Formula & Method & Remark & Interface separation energy [J/m2] \\
\hline
Pb(001) on Ti-ended Ti2SC(0001) (211 MAX structure) & ML-r2SCAN+rVV10 & this method failed a lab check & 2.66 \\
Cu(001)/TiO$_{2}$(001) (anatase type) & ML-r2SCAN+rVV10 & this method failed a lab check & 1.20 \\
La(111) on LiTaO3(11−20) (lithium niobate structure) & ML-r2SCAN+rVV10 & this method failed a lab check & 1.95 \\
Pb(111)/matlockite-type LaOBr(001) & ML-r2SCAN+rVV10 & this method failed a lab check & 0.24 \\
Pb(001)/C-terminated tungsten carbide-type MoC(0001) & ML-r2SCAN+rVV10 & this method failed a lab check & 2.25 \\
Na(110) on BaSO4(001) (baryte structure) & ML-r2SCAN+rVV10 & this method failed a lab check & 0.30 \\
Mo(110)/orthorhombic perovskite-type LaGaO$_{3}$(120) & ML-r2SCAN+rVV10 & this method failed a lab check & 2.10 \\
RuAl(110)/β-NaFeO2-type MgSiN$_{2}$(010) & ML-r2SCAN+rVV10 & this method failed a lab check & 2.13 \\
TiAl(101)/TiAl-terminated antiperovskite-type Ti$_{3}$AlN(001) & ML-r2SCAN+rVV10 & this method failed a lab check & 3.00 \\
CuZn(110)/fluorite-type CeO$_{2}$(111) & ML-r2SCAN+rVV10 & this method failed a lab check & 1.11 \\
Ag(001)/Sr-terminated cubic perovskite-type SrVO$_{3}$(001) & ML-r2SCAN+rVV10 & this method failed a lab check & 0.87 \\
Be(0001)/rock salt-type TiN(001) & ML-r2SCAN+rVV10 & this method failed a lab check & 1.77 \\
Na(110)/rock salt-type ZrN(001) & ML-r2SCAN+rVV10 & this method failed a lab check & 0.72 \\
Nb(110)/rock salt-type NaF(001) & ML-r2SCAN+rVV10 & this method failed a lab check & 0.41 \\
Mg(0001)/TiSi$_{2}$(010) (C49 type) & ML-r2SCAN+rVV10 & this method failed a lab check & 1.78 \\
Ru(0001) on CaWO4(112) (scheelite structure) & ML-r2SCAN+rVV10 & this method failed a lab check & 0.98 \\